Approximate values: calculated results with some random noise added.

Based on approximate r2SCAN, the (-/2-) defect level above the top of the valence band for F on C's site next to a vacancy of Si in 4H-SiC (P63mc) is estimated at 2.27 eV.
For V_O-mediated N_O diffusion in corundum Al₂O₃ (R-3c, charge state +1), the Em (3D) at the approximate r2SCAN level of theory is 1.81 eV.
The approximate HSE06 result for the binding energy Eb (energy cost of separating the pair) for neutral defects of a complex of substitutional nitrogen and substitutional sulfur in c-Si is 2.7 eV.
The predicted (3-/4-) defect level above the top of the valence band for a complex of magnesium on the hafnium site and titanium on the hafnium site in monoclinic HfO₂ (P2₁/c) (remark: Mg_Hf–Ti_Hf(-4) may not be converged), using approximate HSE06, is about 5.4 eV.
With exchange and correlation described by approximate r2SCAN+rVV10 with HSE06 band edges, the conduction band offset of CaGeN₂ with respect to InSe for chalcopyrite CaGeN₂(110)/InSe(0001) [P-6m2] is 3.76 eV.
